Learned estimates of DFT results for possibly hypothetical materials (not calculations)

Within ML-HSE06 with spin–orbit coupling, In0.9375Ga0.0625As/Hg0.0625Cd0.5625Mg0.375Se on AlP0.125Sb0.875(110) (remark: this method failed a lab check) is found to have a valence band discontinuity ΔE_v (positive if higher in In0.9375Ga0.0625As) of 1.1 eV.
Hg0.125Mg0.875S0.9375Se0.0625/GaAs0.1875P0.5Sb0.3125 on AlP0.8125Sb0.1875(110) was studied in ML-HSE06 with spin–orbit coupling (remark: this method failed a lab check), where its valence band discontinuity ΔE_v (positive if higher in Hg0.125Mg0.875S0.9375Se0.0625) equals -2.2 eV.
Within ML-HSE06 with spin–orbit coupling, the InxGa1−xAs (x = 0.625)/Si interface, strained to Si (001) (remark: this method failed a lab check) is found to have a valence band discontinuity ΔE_v (positive if higher in In0.625Ga0.375As) of 0.7 eV.
Within ML-HSE06 with spin–orbit coupling, the GaAs/CdxMg1−xSe (x = 0.3125) interface, strained to GaAs (110) (remark: this method failed a lab check) is found to have a valence band discontinuity ΔE_v (positive if higher in GaAs) of 1.3 eV.
Within ML-HSE06 with spin–orbit coupling, ZnS0.6875Te0.3125/Zn0.8125Mg0.1875Se on In0.75Al0.25As(001) (remark: this method failed a lab check) is found to have a valence band discontinuity ΔE_v (positive if higher in ZnS0.6875Te0.3125) of 0.5 eV.
Within ML-HSE06 with spin–orbit coupling, the GaP/AlxGa1−xP (x = 0.9375) interface, strained to InP (001) (remark: this method failed a lab check) is found to have a valence band discontinuity ΔE_v (positive if higher in GaP) of 0.5 eV.
Within ML-HSE06 with spin–orbit coupling, Al0.9375Ga0.0625Sb/In0.625Ga0.375As0.4375Sb0.5625 on GaSb(110) (remark: this method failed a lab check) is found to have a valence band discontinuity ΔE_v (positive if higher in Al0.9375Ga0.0625Sb) of -0.2 eV.
Within ML-HSE06 with spin–orbit coupling, the InxAl1−xAs (x = 0.9375)/In0.1875Al0.8125As0.1875Sb0.8125 interface, strained to InAs (001) (remark: this method failed a lab check) is found to have a valence band discontinuity ΔE_v (positive if higher in In0.9375Al0.0625As) of -0.3 eV.
In0.3125Al0.6875As0.3125Sb0.6875/Al0.875Ga0.125Sb on InP(001) was studied in ML-HSE06 with spin–orbit coupling (remark: this method failed a lab check), where its valence band discontinuity ΔE_v (positive if higher in In0.3125Al0.6875As0.3125Sb0.6875) equals -0.1 eV.
In0.5625Ga0.4375As/In0.9375Al0.0625As on InP(001) was studied in ML-HSE06 with spin–orbit coupling (remark: this method failed a lab check), where its valence band discontinuity ΔE_v (positive if higher in In0.5625Ga0.4375As) equals -0.1 eV.
Within ML-HSE06 with spin–orbit coupling, the ZnTe/GaAs1−xSbx (x = 0.875) interface, strained to GaSb (001) (remark: this method failed a lab check) is found to have a valence band discontinuity ΔE_v (positive if higher in ZnTe) of -0.7 eV.
Within ML-HSE06 with spin–orbit coupling, the Ge1−xSnx (x = 0.03125)/Si1−xSnx (x = 0.03125) interface, strained to Si (110) (remark: this method failed a lab check) is found to have a valence band discontinuity ΔE_v (positive if higher in Ge0.96875Sn0.03125) of 1.0 eV.
Within ML-HSE06 with spin–orbit coupling, the Al0.9375Ga0.0625As0.3125P0.6875/In0.75Al0.25As0.25P0.75 interface, strained to GaAs (001) (remark: this method failed a lab check) is found to have a valence band discontinuity ΔE_v (positive if higher in Al0.9375Ga0.0625As0.3125P0.6875) of -0.4 eV.
Al0.8125Ga0.1875P/AlAs0.8125P0.1875 on InP(001) was studied in ML-HSE06 with spin–orbit coupling (remark: this method failed a lab check), where its valence band discontinuity ΔE_v (positive if higher in Al0.8125Ga0.1875P) equals -0.1 eV.
AlAs0.125Sb0.875/AlAs0.9375Sb0.0625 on GaSb(001) was studied in ML-HSE06 with spin–orbit coupling (remark: this method failed a lab check), where its valence band discontinuity ΔE_v (positive if higher in AlAs0.125Sb0.875) equals 0.3 eV.
Within ML-HSE06 with spin–orbit coupling, the GaAs/AlxGa1−xSb (x = 0.25) interface, strained to AlAs (110) (remark: this method failed a lab check) is found to have a valence band discontinuity ΔE_v (positive if higher in GaAs) of -1.0 eV.
Within ML-HSE06 with spin–orbit coupling, the InAs1−xPx (x = 0.375)/Zn0.5Cd0.5Se0.25Te0.75 interface, strained to InAs (001) (remark: this method failed a lab check) is found to have a valence band discontinuity ΔE_v (positive if higher in InAs0.625P0.375) of 0.0 eV.
the ZnxCd1−xTe (x = 0.1875)/CdxMg1−xTe (x = 0.8125) interface, strained to CdTe (110) was studied in ML-HSE06 with spin–orbit coupling (remark: this method failed a lab check), where its valence band discontinuity ΔE_v (positive if higher in Zn0.1875Cd0.8125Te) equals 0.1 eV.
the InxAl1−xAs (x = 0.9375)/MgSe1−xTex (x = 0.1875) interface, strained to Cd0.25Mg0.75Se (110) was studied in ML-HSE06 with spin–orbit coupling (remark: this method failed a lab check), where its valence band discontinuity ΔE_v (positive if higher in In0.9375Al0.0625As) equals 1.4 eV.
the InAs/GaP1−xSbx (x = 0.8125) interface, strained to Ge (110) was studied in ML-HSE06 with spin–orbit coupling (remark: this method failed a lab check), where its valence band discontinuity ΔE_v (positive if higher in InAs) equals -0.5 eV.
Within ML-HSE06 with spin–orbit coupling, the AlxGa1−xN (x = 0.1875)/InxAl1−xN (x = 0.375) interface, strained to Al0.1875Ga0.8125N (0001) (remark: this method failed a lab check) is found to have a valence band discontinuity ΔE_v (positive if higher in Al0.1875Ga0.8125N) of -0.2 eV.
Within ML-HSE06 with spin–orbit coupling, the GaP/AlxGa1−xAs (x = 0.25) interface, strained to GaAs (001) (remark: this method failed a lab check) is found to have a valence band discontinuity ΔE_v (positive if higher in GaP) of -0.1 eV.
Within ML-HSE06 with spin–orbit coupling, the InAs1−xPx (x = 0.25)/InAs1−xPx (x = 0.4375) interface, strained to Cd0.625Mg0.375S (110) (remark: this method failed a lab check) is found to have a valence band discontinuity ΔE_v (positive if higher in InAs0.75P0.25) of 0.1 eV.
Within ML-HSE06 with spin–orbit coupling, Si0.3125Ge0.625Sn0.0625/Si0.4375Ge0.5625 on Si0.78125Ge0.21875(001) (remark: this method failed a lab check) is found to have a valence band discontinuity ΔE_v (positive if higher in Si0.3125Ge0.625Sn0.0625) of 0.3 eV.
the In0.125Al0.875As0.6875Sb0.3125/InP interface, strained to InAs (001) was studied in ML-HSE06 with spin–orbit coupling (remark: this method failed a lab check), where its valence band discontinuity ΔE_v (positive if higher in In0.125Al0.875As0.6875Sb0.3125) equals 0.3 eV.
Within ML-HSE06 with spin–orbit coupling, the InAs/InxGa1−xAs (x = 0.375) interface, strained to InP (001) (remark: this method failed a lab check) is found to have a valence band discontinuity ΔE_v (positive if higher in InAs) of 0.1 eV.
Within ML-HSE06 with spin–orbit coupling, In0.8125Al0.125Ga0.0625P/In0.75Ga0.25As on InP(001) (remark: this method failed a lab check) is found to have a valence band discontinuity ΔE_v (positive if higher in In0.8125Al0.125Ga0.0625P) of -0.5 eV.
Within ML-HSE06 with spin–orbit coupling, the In0.875Ga0.125As0.375P0.625/InxGa1−xSb (x = 0.25) interface, strained to InP (001) (remark: this method failed a lab check) is found to have a valence band discontinuity ΔE_v (positive if higher in In0.875Ga0.125As0.375P0.625) of -1.2 eV.
Within ML-HSE06 with spin–orbit coupling, the Ga0.4375Al0.5625As0.875P0.125/AlAs1−xPx (x = 0.0625) interface, strained to GaP (110) (remark: this method failed a lab check) is found to have a valence band discontinuity ΔE_v (positive if higher in Ga0.4375Al0.5625As0.875P0.125) of 0.2 eV.
the In0.375Ga0.625As0.8125Sb0.1875/In0.1875Al0.8125As0.875Sb0.125 interface, strained to InP (001) was studied in ML-HSE06 with spin–orbit coupling (remark: this method failed a lab check), where its valence band discontinuity ΔE_v (positive if higher in In0.375Ga0.625As0.8125Sb0.1875) equals 0.4 eV.
the P/AlxGa1−xAs (x = 0.5625) interface, strained to GaAs (001) was studied in ML-HSE06 with spin–orbit coupling (remark: this method failed a lab check), where its valence band discontinuity ΔE_v (positive if higher in P) equals 0.1 eV.
Within ML-HSE06 with spin–orbit coupling, InP/Zn0.75Cd0.25Se on MgSe(001) (remark: this method failed a lab check) is found to have a valence band discontinuity ΔE_v (positive if higher in InP) of 0.3 eV.